Properties predicted by machine learning:

Within ML-r2SCAN+rVV10, amorphous Si92H8 at 2.313 g/cm³ (remark: a learned potential made the glass) is found to have a Young's modulus of 111 GPa.

Within ML-r2SCAN+rVV10, amorphous Ta–Hf–O (24.6 at.% Ta, 4.7 at.% Hf and 70.8 at.% O) (remark: a learned potential made the glass) is found to have a Young's modulus of 98 GPa.

Within ML-r2SCAN+rVV10, amorphous Hf–Si–O–N (25 at.% Hf, 9.7 at.% Si, 56.8 at.% O and 8.5 at.% N) (remark: a learned potential made the glass) is found to have a Young's modulus of 132 GPa.

Within ML-DFT (r2SCAN), NiCo glass (atomic ratio Ni:Co = 52:48) (remark: a learned potential made the glass; the modulus is about 15% above a fully relaxed glass's) is found to have a Young's modulus of 143 GPa.

amorphous La81Hf19 oxide was studied in ML-r2SCAN+rVV10 (remark: a learned potential made the glass), where its Young's modulus equals 86 GPa.

WFeB glass (atomic ratio W:Fe:B = 56:10:34) was studied in ML-DFT (r2SCAN) (remark: a learned potential made the glass; the modulus is about 15% above a fully relaxed glass's), where its Young's modulus equals 280 GPa.

amorphous Si–Al–B–O (24.6 at.% Si, 7.4 at.% Al, 3.2 at.% B and 64.9 at.% O) was studied in ML-r2SCAN+rVV10 (remark: a learned potential made the glass), where its Young's modulus equals 68 GPa.

Within ML-r2SCAN+rVV10, amorphous In<sub>29</sub>Zn<sub>10</sub>Sn<sub>2.5</sub>O<sub>58.5</sub> (remark: a learned potential made the glass) is found to have a Young's modulus of 108 GPa.

Within ML-r2SCAN+rVV10, amorphous Ga<sub>21.6</sub>In<sub>18.4</sub>O<sub>60</sub> (remark: a learned potential made the glass) is found to have a Young's modulus of 113 GPa.

Within ML-r2SCAN+rVV10, amorphous Bi–Lu–O (29.6 at.% Bi, 10.4 at.% Lu and 60 at.% O) (remark: a learned potential made the glass) is found to have a Young's modulus of 49.7 GPa.

Within ML-r2SCAN+rVV10, amorphous Si95H5 at 2.188 g/cm³ (remark: a learned potential made the glass) is found to have a Young's modulus of 106 GPa.

amorphous Bi55Hf24Al21 oxide was studied in ML-r2SCAN+rVV10 (remark: a learned potential made the glass), where its Young's modulus equals 72 GPa.

Within ML-r2SCAN+rVV10, amorphous GeSbSe (atomic ratio Ge:Sb:Se = 27:25:48) (remark: a learned potential made the glass) is found to have a Young's modulus of 25.2 GPa.

amorphous Ba–La–Nb–O (33.4 at.% Ba, 5.8 at.% La, 5.3 at.% Nb and 55.5 at.% O) was studied in ML-r2SCAN+rVV10 (remark: a learned potential made the glass), where its Young's modulus equals 42.6 GPa.

amorphous Hf85La15 oxynitride with 29% N was studied in ML-r2SCAN+rVV10 (remark: a learned potential made the glass), where its Young's modulus equals 142 GPa.

Within ML-r2SCAN+rVV10, amorphous Fe72Si28 oxide (remark: a learned potential made the glass) is found to have a Young's modulus of 81 GPa.

amorphous S89Sr7Al4 oxide was studied in ML-r2SCAN+rVV10 (remark: a learned potential made the glass), where its Young's modulus equals 40.5 GPa.

Within ML-r2SCAN+rVV10, amorphous P43H32Zr25 at 1.384 g/cm³ (remark: a learned potential made the glass) is found to have a Young's modulus of 46.1 GPa.

amorphous Fe85Hf10W5 was studied in ML-DFT (r2SCAN) (remark: a learned potential made the glass; the modulus is about 15% above a fully relaxed glass's), where its Young's modulus equals 142 GPa.

amorphous Si–Sr–O (29.3 at.% Si, 6 at.% Sr and 64.7 at.% O) was studied in ML-r2SCAN+rVV10 (remark: a learned potential made the glass), where its Young's modulus equals 63 GPa.

Within ML-r2SCAN+rVV10, amorphous Si–Al–Ti–B–O (24.1 at.% Si, 4.5 at.% Al, 4.1 at.% Ti, 1.7 at.% B and 65.6 at.% O) (remark: a learned potential made the glass) is found to have a Young's modulus of 65 GPa.

amorphous Ta–Al–O (18.8 at.% Ta, 13.6 at.% Al and 67.5 at.% O) was studied in ML-r2SCAN+rVV10 (remark: a learned potential made the glass), where its Young's modulus equals 104 GPa.

amorphous Zn–W–Si–O (24.8 at.% Zn, 8.5 at.% W, 5.4 at.% Si and 61.2 at.% O) was studied in ML-r2SCAN+rVV10 (remark: a learned potential made the glass), where its Young's modulus equals 66 GPa.

amorphous ZrWC (atomic ratio Zr:W:C = 21:6:73) was studied in ML-DFT (r2SCAN) (remark: a learned potential made the glass; the modulus is about 15% above a fully relaxed glass's), where its Young's modulus equals 169 GPa.

amorphous Al44Hf31La25 oxide was studied in ML-r2SCAN+rVV10 (remark: a learned potential made the glass), where its Young's modulus equals 119 GPa.

amorphous Al–Hf–Zr–La–O (15.7 at.% Al, 11.3 at.% Hf, 6.2 at.% Zr, 3.3 at.% La and 63.5 at.% O) was studied in ML-r2SCAN+rVV10 (remark: a learned potential made the glass), where its Young's modulus equals 137 GPa.

amorphous GeAsTeSe (atomic ratio Ge:As:Te:Se = 32:17:39:12) was studied in ML-r2SCAN+rVV10 (remark: a learned potential made the glass), where its Young's modulus equals 23.7 GPa.

amorphous Zn–Ge–In–Ga–O (31.8 at.% Zn, 7.6 at.% Ge, 3.1 at.% In, 2.2 at.% Ga and 55.2 at.% O) was studied in ML-r2SCAN+rVV10 (remark: a learned potential made the glass), where its Young's modulus equals 89 GPa.

amorphous SiAsSb (atomic ratio Si:As:Sb = 17:36:47) was studied in ML-r2SCAN+rVV10 (remark: a learned potential made the glass), where its Young's modulus equals 36.6 GPa.

amorphous GaHfGeSe (atomic ratio Ga:Hf:Ge:Se = 35:18:5:42) was studied in ML-r2SCAN+rVV10 (remark: a learned potential made the glass), where its Young's modulus equals 57 GPa.

Within ML-r2SCAN+rVV10, amorphous CoCH (atomic ratio Co:C:H = 4:68:28, density 2.415 g/cm³) (remark: a learned potential made the glass) is found to have a Young's modulus of 309 GPa.

Within ML-r2SCAN+rVV10, amorphous Si19Sn34Ga47 (remark: a learned potential made the glass) is found to have a Young's modulus of 65 GPa.